Crystal & Functional & Remark & Unrelaxed W$_{ad}$ [J/m^2] \\
\hline
VPt on amorphous ZrO2 & ML-r2SCAN meta-GGA & a learned potential made the glass & 3.09 \\
crystalline Pt$_3$Ni/amorphous ZrO$_2$ interface, with 7 interfacial O atoms per nm² & ML-r2SCAN meta-GGA & a learned potential made the glass & 1.98 \\
Ir$_3$Rh/amorphous HfO$_2$ interface & ML-r2SCAN meta-GGA & a learned potential made the glass & 1.81 \\
crystalline Ru$_3$Tc/amorphous HfSiO$_4$ interface, with 7 interfacial O atoms per nm² & ML-r2SCAN meta-GGA & a learned potential made the glass & 0.94 \\
crystalline MoWC$_2$/amorphous HfO$_2$ interface, with 2 interfacial O atoms per nm² & ML-r2SCAN meta-GGA & a learned potential made the glass & 2.66 \\
Ti$_3$Ga/amorphous SiO$_2$ interface & ML-r2SCAN meta-GGA & a learned potential made the glass & 1.97 \\
Al$_3$Co/amorphous HfSiO$_4$ interface & ML-r2SCAN meta-GGA & a learned potential made the glass & 1.00 \\
Ag$_3$Tc/amorphous ZrO$_2$ interface & ML-r2SCAN meta-GGA & a learned potential made the glass & 0.60 \\
crystalline HfN on amorphous HfO2 & ML-r2SCAN meta-GGA & a learned potential made the glass & 2.78 \\
Ta$_3$Tc/amorphous HfO$_2$ interface & ML-r2SCAN meta-GGA & a learned potential made the glass & 3.28 \\
crystalline Lu on amorphous Al2O3 with 2 O/nm² between them & ML-r2SCAN meta-GGA & a learned potential made the glass & 4.62 \\
crystalline Si$_3$Ni/amorphous Al$_2$O$_3$ interface, with 4.5 interfacial O atoms per nm² & ML-r2SCAN meta-GGA & a learned potential made the glass & 2.40 \\